formula & space group & case & functional & remark & result \\
\hline
Ti3N2 & R-3c & neutral vacancy on the N sublattice (VN), N-rich & ML-DFT (r2SCAN) & - & formation energy 4.04 eV \\
LiYSe2 & R-3m & - & ML-DFT (r2SCAN) & - & predicted energy band gap 2.02 eV \\
Sr5YIn6 & Immm & - & ML-hybrid DFT (HSE06) & - & predicted energy band gap 0.00 eV \\
VIr2Rh6 & P42/mnm & (1 0 3) slab & ML-DFT (r2SCAN) & - & workfunction 4.97 eV \\
NaTaCuAsF14 & P-1 & - & ML-DFT (r2SCAN) & - & m_e* 19.1 m0 \\
ZrSc9Al15PPt5 & P4/mmm & - & ML-DFT (r2SCAN) & - & plasma frequency 2.92 eV \\
Mn2Fe2CoH3 & R3m & - & ML-DFT (r2SCAN) & - & predicted energy band gap 0.00 eV \\
K5Ti3TcO12 & C2/m & - & ML-DFT (r2SCAN) & - & high-frequency dielectric constant ε_∞ (r2SCAN) 3.77 \\
Au4NiCu & I422 & - & ML-DFT (r2SCAN) & - & compression modulus 160 GPa \\
HgMgTe (Hg fraction 0.625)/CdMgTe (Cd fraction 0.75) heterostructure on CdTe(001) & - & - & ML-HSE06 + SOC & this method failed a lab check & band offset VBM(Hg0.625Mg0.375Te) − VBM(Cd0.75Mg0.25Te) 0.25 eV \\
amorphous Si66La17Sr17 oxide & - & - & ML-DFT (r2SCAN) & a learned potential made the glass & ΔE_f -3.15 eV per atom \\
YAM (yttrium aluminium monoclinic) & - & Y antisite on the Al site (YAl) & ML-hybrid DFT (HSE06) & further charges may be stable & (-1/0) charge transition level above the VBM 5.71 eV \\